an ML model of a learned potential gives glassy LaSiYOxNy (La:Si:Y = 51:34:15, O:N = 72:28) a ρ_mass of 5.17 g cm⁻³. an ML model of a learned potential gives glassy Ga0.24Ge0.41Se0.35 a ρ_mass of 4.75 g cm⁻³. an ML model of a learned potential predicts that amorphous Al63Si30La7 oxide has a ρ_mass of 2.99 g cm⁻³. an ML model of a learned potential predicts that glassy Ge0.08As0.14Te0.34Se0.12S0.32 has a ρ_mass of 4.22 g cm⁻³. an ML model of a learned potential gives glassy Sb0.18Se0.61S0.21 a ρ_mass of 4.30 g cm⁻³. an ML model of a learned potential gives glassy MgSiTiOxNy (Mg:Si:Ti = 56:33:11, O:N = 90:10) a ρ_mass of 2.92 g cm⁻³. an ML model of a learned potential gives glassy Ga0.28S0.72 a ρ_mass of 2.75 g cm⁻³. an ML model of a learned potential gives glassy Ge0.19Si0.35Te0.16Se0.3 a ρ_mass of 3.95 g cm⁻³. an ML model of a learned potential gives amorphous Si85Sc15 oxide a ρ_mass of 2.33 g cm⁻³. an ML model of a learned potential predicts that amorphous As36Si16Ge7S41 has a ρ_mass of 2.87 g cm⁻³. an ML model of a learned potential gives glassy Sb0.14Te0.5Se0.36 a ρ_mass of 5.46 g cm⁻³. an ML model of a learned potential predicts that amorphous Ga10Ge7S5Te78 has a ρ_mass of 5.40 g cm⁻³.